Estimated by a model fitted to DFT

Vacancy-mediated vanadium diffusion on the Si sublattice in 3C-silicon carbide (q=+1) was studied in ML-estimated HSE06, where its migration barrier equals 6.35 eV.